crystal	method	interfacial energy [J/m2]
RhBi on a 3C-SiC(110) substrate	ML-r2SCAN meta-GGA	1.51
MoPt₂Si₃ on a Ge(110) substrate	ML-r2SCAN meta-GGA	0.72
Ni3Sn4 on BeTe(001)	ML-r2SCAN meta-GGA	0.87
PdTe on InP(001)	ML-r2SCAN meta-GGA	0.55
IrGa on a ZnO(0001) substrate	ML-r2SCAN meta-GGA	1.06
HfB₂ on an AlSb(001) substrate	ML-r2SCAN meta-GGA	2.22
ScRh₃ on a c-BN(001) substrate	ML-r2SCAN meta-GGA	3.32
ZrRh₃ on a CdTe(110) substrate	ML-r2SCAN meta-GGA	0.71
Zn on a β-Ga₂O₃(001) substrate	ML-r2SCAN meta-GGA	1.01
Nb3Ge on β-Ga2O3(100)	ML-r2SCAN meta-GGA	-0.15
PtPb₄ on an InGaP₂(001) substrate	ML-r2SCAN meta-GGA	0.61
YZn on 6H-SiC(0001)	ML-r2SCAN meta-GGA	1.42
Sc3RuC4 on InGaP2(110)	ML-r2SCAN meta-GGA	-0.28
Pd₂Si on an InGaAs₂(001) substrate	ML-r2SCAN meta-GGA	0.94
Zr₂Cu on an AlSb(110) substrate	ML-r2SCAN meta-GGA	-0.05
Be on a H-terminated diamond(111) substrate	ML-r2SCAN meta-GGA	0.78